# Values estimated by a neural network (not calculations)

With ML-r2SCAN+rVV10 with HSE06 band edges, we obtain for GaSe monolayer/W(111) (remark: this method failed a lab check) an n-type Schottky barrier height of 1.56 eV.
With ML-r2SCAN+rVV10 with HSE06 band edges, we obtain for InSe monolayer/Tl(0001) (remark: this method failed a lab check) an n-type Schottky barrier height of 0.04 eV.